Output of a DFT surrogate.

Compound & Space group & Functional & Remark & Result \\
\hline
amorphous Sb33Se61Nb6 & - & ML-r²SCAN & a learned potential made the glass & static dielectric constant 28 \\
Sr2H3Br & No. 164 & ML-r²SCAN & - & electron effective mass 0.6 electron masses \\